MgPdCd in P63/mmc, (21-31) facet
functional: ML-r²SCAN
E_surf: 1.0 J/m²

Li2Ta in P6/mmm, (30-31) surface
functional: ML-r²SCAN
E_surf: 0.9 J/m²